Estimates, from a fitted model

ML-estimated formation enthalpy [eV/at.]
Li2Y2SeSO2: -2.74
MnSb$_5$: -0.07
BaBi$_{0.96}$Sn$_{0.04}$ClS$_2$: -1.52
Na$_3$La$_3$GeSe$_7$: -1.69
TaHg2 [Fddd]: 0.13
Cs$_4$CdBr$_6$: -1.86
CoS0.2225Se0.6675: -0.38
RbLa$_3$NiF$_{12}$: -3.83